At the ML-r²SCAN+rVV10 with HSE06 band edges level, a Sn(100) contact to single-layer HfS₂ (remark: this method failed a lab check) shows a barrier height ΦBn of 0.28 eV.
At the ML-r²SCAN+rVV10 with HSE06 band edges level, a Pt₃Sn(111) contact to single-layer HfS₂ (remark: this method failed a lab check) shows a barrier height ΦBn of 0.44 eV.
At the ML-r²SCAN+rVV10 with HSE06 band edges level, a Bi(011̄2) contact to single-layer MoS₂ (remark: this method failed a lab check) shows a barrier height ΦBn of 0.35 eV.
At the ML-r²SCAN+rVV10 with HSE06 band edges level, a Tl(0001) contact to single-layer Bi₂Se₃ (remark: this method failed a lab check) shows a barrier height ΦBn of -0.89 eV.
According to ML-r²SCAN+rVV10 with HSE06 band edges, a Cd(101̄0) contact to single-layer BiOBr (remark: this method failed a lab check) has a barrier height ΦBn of -0.39 eV.
According to ML-r²SCAN+rVV10 with HSE06 band edges, an AuIn₂(111) contact to single-layer InSe (remark: this method failed a lab check) has a barrier height ΦBn of 0.20 eV.
At the ML-r²SCAN+rVV10 with HSE06 band edges level, a Pt(100) contact to single-layer MoTe₂ (remark: this method failed a lab check) shows a barrier height ΦBn of 0.82 eV.
According to ML-r²SCAN+rVV10 with HSE06 band edges, monolayer InSe on NiTe2 (remark: this method failed a lab check) has a barrier height ΦBn of 0.55 eV.
At the ML-r²SCAN+rVV10 with HSE06 band edges level, a ZrC(100) contact to single-layer GeSe (remark: this method failed a lab check) shows a barrier height ΦBn of 1.08 eV.
At the ML-r²SCAN+rVV10 with HSE06 band edges level, a VSe₂ contact to single-layer MoTe₂ (remark: this method failed a lab check) shows a barrier height ΦBn of 1.18 eV.
At the ML-r²SCAN+rVV10 with HSE06 band edges level, monolayer GeSe on Cd(10-10) (remark: this method failed a lab check) shows a barrier height ΦBn of 0.76 eV.
According to ML-r²SCAN+rVV10 with HSE06 band edges, monolayer WS2 on Nb(110) (remark: this method failed a lab check) has a barrier height ΦBn of 0.78 eV.
At the ML-r²SCAN+rVV10 with HSE06 band edges level, a Ru(0001) contact to single-layer PdSe₂ (remark: this method failed a lab check) shows a barrier height ΦBn of 1.07 eV.
At the ML-r²SCAN+rVV10 with HSE06 band edges level, a Ni(111) contact to single-layer MoTe₂ (remark: this method failed a lab check) shows a barrier height ΦBn of 0.71 eV.
According to ML-r²SCAN+rVV10 with HSE06 band edges, a Nb(110) contact to single-layer TiS₃ (remark: this method failed a lab check) has a barrier height ΦBn of -0.07 eV.
According to ML-r²SCAN+rVV10 with HSE06 band edges, a Ti(101̄1) contact to single-layer MoSSe (S side down) (remark: this method failed a lab check) has a barrier height ΦBn of 0.98 eV.
At the ML-r²SCAN+rVV10 with HSE06 band edges level, a Fe(100) contact to single-layer Sb₂Te₃ (remark: this method failed a lab check) shows a barrier height ΦBn of -0.22 eV.
According to ML-r²SCAN+rVV10 with HSE06 band edges, an Ag(111) contact to single-layer MoSe₂ (remark: this method failed a lab check) has a barrier height ΦBn of 0.46 eV.
At the ML-r²SCAN+rVV10 with HSE06 band edges level, an Ir(111) contact to single-layer SnSe (remark: this method failed a lab check) shows a barrier height ΦBn of 0.77 eV.
At the ML-r²SCAN+rVV10 with HSE06 band edges level, a Ti₂CCl₂ contact to single-layer GaSe (remark: this method failed a lab check) shows a barrier height ΦBn of 1.36 eV.
According to ML-r²SCAN+rVV10 with HSE06 band edges, a HfSiS contact to single-layer GaS (remark: this method failed a lab check) has a barrier height ΦBn of 1.19 eV.
According to ML-r²SCAN+rVV10 with HSE06 band edges, a Sc(0001) contact to single-layer WS₂ (remark: this method failed a lab check) has a barrier height ΦBn of 0.62 eV.
At the ML-r²SCAN+rVV10 with HSE06 band edges level, a Ta₂Se contact to single-layer PdSe₂ (remark: this method failed a lab check) shows a barrier height ΦBn of 0.60 eV.
According to ML-r²SCAN+rVV10 with HSE06 band edges, a Bi(0001) contact to single-layer BiOCl (remark: this method failed a lab check) has a barrier height ΦBn of -0.16 eV.
According to ML-r²SCAN+rVV10 with HSE06 band edges, monolayer GeSe on W(100) (remark: this method failed a lab check) has a barrier height ΦBn of 0.99 eV.
According to ML-r²SCAN+rVV10 with HSE06 band edges, monolayer WSe2 on Ag(111) (remark: this method failed a lab check) has a barrier height ΦBn of 0.53 eV.
At the ML-r²SCAN+rVV10 with HSE06 band edges level, an Ir(111) contact to single-layer MoSSe (Se side down) (remark: this method failed a lab check) shows a barrier height ΦBn of 1.02 eV.
According to ML-r²SCAN+rVV10 with HSE06 band edges, a Pt₃Sn(111) contact to single-layer α-In₂Se₃ (octahedral In down) (remark: this method failed a lab check) has a barrier height ΦBn of -0.31 eV.
According to ML-r²SCAN+rVV10 with HSE06 band edges, a Mg(0001) contact to single-layer MoSSe (Se side down) (remark: this method failed a lab check) has a barrier height ΦBn of 0.59 eV.
At the ML-r²SCAN+rVV10 with HSE06 band edges level, monolayer PtS2 on Ag(111) (remark: this method failed a lab check) shows a barrier height ΦBn of 0.81 eV.
According to ML-r²SCAN+rVV10 with HSE06 band edges, a Ni(100) contact to single-layer GaSe (remark: this method failed a lab check) has a barrier height ΦBn of 0.94 eV.
According to ML-r²SCAN+rVV10 with HSE06 band edges, a NbS₂ contact to single-layer BiOI (remark: this method failed a lab check) has a barrier height ΦBn of 1.31 eV.